Compound & Space group & Theory & Hole eff. mass [mₑ] \\
\hline
RuAsTe & No. 4 & ML-r²SCAN & 1.04 \\
Fr$_2$SeCl$_6$ & No. 225 & ML-r2SCAN+rVV10 & 3.05 \\
CsBi$_2$Cl$_7$ & No. 65 & ML-r2SCAN+rVV10 & 0.41 \\
RbLiThCl$_6$ & No. 163 & ML-r2SCAN+rVV10 & 14.7 \\
LiURuO$_6$ & No. 5 & ML-r²SCAN & 5.0 \\
LiSr2AgB2S6 & P21/c & ML-r²SCAN & 1.91 \\
scandium tantalate & No. 125 & ML-r²SCAN & 2.22 \\
In$_2$Ga$_8$Bi$_3$P$_4$N$_3$ & No. 122 & ML-r2SCAN+rVV10 & 0.38 \\